Crystal  Method  Work of adhesion W_adh for rigid separation [J/m^2]
Ag(100)/ML Bi₂Te₃  ML-r2SCAN+rVV10  0.82
As(0001)/ML Sb₂Te₃  ML-r2SCAN+rVV10  0.29
Td-WTe₂/ML h-BN  ML-r2SCAN+rVV10  0.25
monolayer SnSe2 on graphite  ML-r2SCAN+rVV10  0.29
Ni(111)/ML ZrS₂  ML-r2SCAN+rVV10  1.60
CoSi₂(111)/ML α-In₂Se₃ (tetrahedral In down)  ML-r2SCAN+rVV10  0.31
Ir(111)/ML ZrS₃  ML-r2SCAN+rVV10  2.01
WSi₂(110)/ML BiOBr  ML-r2SCAN+rVV10  0.51
NiSi₂(111)/ML WSe₂  ML-r2SCAN+rVV10  0.36
Ta(110)/ML GaTe  ML-r2SCAN+rVV10  1.58
WSi₂(110)/ML PdS₂  ML-r2SCAN+rVV10  1.85
Ti₂CCl₂/ML phosphorene  ML-r2SCAN+rVV10  0.26
AuIn₂(111)/ML WSSe (Se side down)  ML-r2SCAN+rVV10  0.39
Hf(0001)/ML WSSe (Se side down)  ML-r2SCAN+rVV10  1.66
Pt(100)/ML ZrS₃  ML-r2SCAN+rVV10  2.35
TiTe₂/ML BiOBr  ML-r2SCAN+rVV10  0.22
monolayer MoTe2 on HfTe2  ML-r2SCAN+rVV10  0.27
monolayer ZrSe2 on CuZn(110)  ML-r2SCAN+rVV10  0.69
AuAl₂(111)/ML ZrS₃  ML-r2SCAN+rVV10  1.83
Pd(100)/ML MoTe₂  ML-r2SCAN+rVV10  1.71
1T-TaS₂/ML MoS₂  ML-r2SCAN+rVV10  0.31
ZrSiSe/ML BiOCl  ML-r2SCAN+rVV10  0.22
graphite/ML BiOI  ML-r2SCAN+rVV10  0.26
As(011̄2)/ML SnSe₂  ML-r2SCAN+rVV10  0.35